Neural-network predictions for known or invented materials (not first-principles results).

With ML-HSE06, we obtain for the (100) surface plane of orthorhombic BaSiO₃ (#62) (from the bulk band edges) an ionization potential of 7.29 eV.

With ML-r2SCAN+rVV10, we obtain for monolayer MoTe2 on VS2 a unrelaxed work of separation of 0.35 J/m².